Approximate values from a learned model for possibly hypothetical materials.

Compound, Symmetry, Functional, CB spin splitting [meV]
C₁₉H₁₃BrO₂, P2₁, ML-r2SCAN + SOC, 0.0
Ca1 O12 P4 Rb2, P4/nbm, ML-r2SCAN + SOC, 0.0